Estimates, from a fitted model

For each compound: ML-estimated volume per atom [Å³]; ML-estimated bulk modulus [GPa]; ML-estimated thermal conductivity [W m⁻¹ K⁻¹]; ML-estimated Debye temperature [kelvin]
K4HgSi3O = 28.7 23.3 1.11 224
SrC2(ClO)2 (C2/c, #15) = 18.01 24.5 1.64 240
BaCd2C2O6F2 (Cmcm, #63) = 13.16 69 1.27 317
Ce2Cr5H9C4O16 = 10.39 74 2.68 469
Mo5PbO8 = 11.99 159 3.37 363
Ba2H8S3N2O12 = 11.19 32.4 0.98 302
Gd20Co11 = 24.0 45.9 4.44 174
NaCuZr2F11 = 13.98 33.9 1.70 318